Estimated by a model fitted to DFT

When the Fe$_{Al}$–Te$_{As}$ pair in AlAs is calculated with ML-predicted HSE, the binding energy (positive if they attract) (Fe_Al(0) + Te_As(+1) → Fe_Al–Te_As(+1)) is 0.25 eV.
We ran ML-estimated HSE on C on O's site next to Ga on O's site in alpha-quartz SiO2 (P3221) and found that its binding energy (positive if they attract) (C_O(-2) + Ga_O(-1) → C_O–Ga_O(-3)) is -0.54 eV.
We ran estimated HSE on the Nb$_{Hf}$–Ta$_{Hf}$ pair in monoclinic HfO$_{2}$ and found that its binding energy (positive if they attract) (between neutral defects) is 0.37 eV.
We ran ML-predicted HSE on the Be$_{Zr}$–Sr$_{Zr}$ pair in baddeleyite (ZrO$_{2}$) (remark: shallow levels aren't counted) and found that its transition level below conduction band (-2/-4) is 2.92 eV.
We ran ML-HSE on the Mo$_{Al}$–Zn$_{Al}$ pair in θ-Al$_{2}$O$_{3}$ (C2/m) and found that its binding energy (positive if they attract) (Fermi level at the valence band's top) is 0.15 eV.
When the Cl$_{O}$–Mo$_{Ga}$ pair in beta-Ga$_{2}$O$_{3}$ (C2/m) is calculated with ML-estimated HSE, the binding energy (positive if they attract) (Cl_O(+1) + Mo_Ga(+3) → Cl_O–Mo_Ga(+4)) is -1.36 eV.
When La on Cu's site next to Zr on Cu's site in Cu2O (Pn-3m) is calculated with surrogate HSE, the binding energy (positive if they attract) (between neutral defects) is 0.27 eV.
When the Cd$_{La}$–F$_{O}$ pair in A-type La$_{2}$O$_{3}$ is calculated with ML-estimated HSE, the binding energy (positive if they attract) (Cd_La(0) + F_O(+1) → Cd_La–F_O(+1)) is 0.27 eV.
We ran surrogate HSE on the silicon–vacancy pair moving on the gallium sublattice in GaP (q=-2) and found that its migration barrier is 2.66 eV.
When the As$_{N}$–C$_{N}$ pair in AlN is calculated with ML-estimated HSE (remark: shallow levels aren't counted), the transition level above valence band (+2/+1) is 1.09 eV.
When the Ni$_{Si}$–Y$_{Si}$ pair in ZrSiO$_{4}$ (I4$_{1}$/amd) is calculated with ML-HSE, the binding energy (positive if they attract) (Ni_Si(+1) + Y_Si(+1) → Ni_Si–Y_Si(+2)) is 0.6 eV.
We ran ML-HSE on the Ga$_{Si}$–Sn$_{Si}$ pair in 4H-SiC (P6$_{3}$mc) (remark: shallow levels aren't counted) and found that its transition level above valence band (0/-1) is 0.29 eV.
We ran surrogate HSE on the Li$_{Be}$–N$_{O}$ pair in wurtzite BeO (P6$_{3}$mc) and found that its binding energy (positive if they attract) (Li_Be(0) + N_O(+3) → Li_Be–N_O(+3)) is 2.53 eV.
We ran ML-predicted HSE on S on N's site next to interstitial Be in beta-Si3N4 (P63/m) and found that its binding energy (positive if they attract) (Fermi level at the valence band's top) is -1.24 eV.
We ran estimated r²SCAN on Fe migration by the interstitial mechanism in HfZrO4 (Pc) (ordered ferroelectric, charge +3) and found that its migration barrier is 2.52 eV.
When the lithium–vacancy pair moving on the tantalum sublattice in TaC (Fm$\bar{3}$m) (rock-salt) is calculated with ML-predicted r²SCAN, the migration barrier is 4.17 eV.
When Al on Si's site next to Nb on Si's site in HfSiO4 (I41/amd) is calculated with surrogate HSE (remark: shallow levels aren't counted), the transition level above valence band (+1/0) is 0.41 eV.
We ran ML-estimated r²SCAN on C migration by the vacancy mechanism in Ru (P63/mmc) (hcp, on Ru's site, paired with a vacancy of Ru) and found that its migration barrier is 1.47 eV.
When the Be$_{i}$–Cr$_{i}$ pair in Si is calculated with ML-predicted HSE (remark: shallow levels aren't counted), the transition level above valence band (+2/+1) is 0.01 eV.
When the Ge$_{In}$–Be$_{i}$ pair in InP is calculated with estimated HSE, the binding energy (positive if they attract) (Fermi level at the conduction band's bottom) is 0.47 eV.
We ran ML-HSE on the Hf$_{Ga}$–Be$_{i}$ pair in GaN and found that its binding energy (positive if they attract) (Hf_Ga(+1) + Be_i(+2) + 2 e⁻ → Hf_Ga–Be_i(+1)) is -0.18 eV.
When the K$_{Ga}$–Zr$_{In}$ pair in InGaZnO$_{4}$ (P2/m) (an ordered alloy) is calculated with ML-estimated HSE, the binding energy (positive if they attract) (K_Ga(+1) + Zr_In(+1) → K_Ga–Zr_In(+2)) is 0.04 eV.
We ran ML-estimated HSE on the F$_{Ge}$–Sb$_{Ge}$ pair in zinc blende Si$_{0.5}$Ge$_{0.5}$ (F$\bar{4}$3m) (an ordered alloy) and found that its binding energy (positive if they attract) (F_Ge(-1) + Sb_Ge(+1) → F_Ge–Sb_Ge(0)) is 1.03 eV.
When the germanium–vacancy pair moving on the tungsten sublattice in W is calculated with surrogate r²SCAN, the migration barrier is 2.2 eV.
When the Ca$_{B}$–P$_{B}$ pair in h-BN is calculated with ML-estimated HSE, the binding energy (positive if they attract) (Ca_B(-1) + P_B(+2) → Ca_B–P_B(+1)) is 2.55 eV.
We ran ML-predicted HSE on the Ag$_{Zn}$–C$_{i}$ pair in ZnO and found that its binding energy (positive if they attract) (Ag_Zn(-1) + C_i(+1) → Ag_Zn–C_i(0)) is 1.19 eV.
When Re on In's site next to Se on O's site in bixbyite In2O3 (Ia-3) is calculated with surrogate HSE, the binding energy (positive if they attract) (Fermi level at mid-gap) is 0.11 eV.
We ran ML-r²SCAN on the antimony–vacancy pair moving on the germanium sublattice in GeO$_{2}$ (P4$_{2}$/mnm) (rutile, q=-3) and found that its migration barrier is 3.11 eV.
We ran ML-predicted r²SCAN on Pd migration by the interstitial mechanism in SnO2 (P42/mnm) (rutile, charge +4) and found that its migration barrier is 1.31 eV.
When diffusion of interstitial manganese in ZnSe (q=+1) is calculated with estimated r²SCAN, the migration barrier is 0.48 eV.
We ran surrogate r²SCAN on the magnesium–vacancy pair moving on the carbon sublattice in C (Fd$\bar{3}$m) (diamond-cubic, q=-3) and found that its migration barrier is 7.34 eV.
When the N$_{i}$–Na$_{i}$ pair in GaAs is calculated with ML-estimated HSE, the binding energy (positive if they attract) (N_i(-1) + Na_i(+1) → N_i–Na_i(0)) is 0.82 eV.